Machine-learning estimates, not calculations

Within ML-predicted r²SCAN+rVV10, HfO2(001) [Pbca]/NdN(100) is found to have a work of separation of 1.89 J/m².

SrPd5(0001)/ThOS(001) was studied in ML-predicted r²SCAN+rVV10 (remark: this method failed a lab check: work of separation), where its work of separation equals 1.8 J/m².